Estimates, from a fitted model

Columns: ML-estimated band gap [electronvolts]; ML-estimated modulus of rigidity [gigapascals]
Ba2CaSO6 [P21/c] = 5.35 53
ZrGeO3.99Se0.01 = 5.44 96
Nd4Mn(SeS)4 = 1.65 30.6
Cu2ZnSnS1.57Se2.43 = 1.18 26.3
Na7GaSn3Ge6Se23 = 2.07 9.9
Mo0.8W0.2S2 = 1.97 40.9
Li4.81Cr0.19TeO6 = 3.00 52
CuNiP2S1.75O5.25 = 2.35 28.3
Ca2SnSe2S2 = 2.00 17.7
Cu6Co3Sn3Se4S8 = 1.26 26.5
rhombohedral Cs0.95K0.05YS2 [#166] = 3.87 27.5
La3LuTe6 = 0.49 25.8
SrSbBrO2 = 3.44 21.6
AgGaTe0.2Se1.8 = 1.65 17.4
orthorhombic LaISe [#62] = 2.84 17.9
LiBiSe2 = 0.21 21.0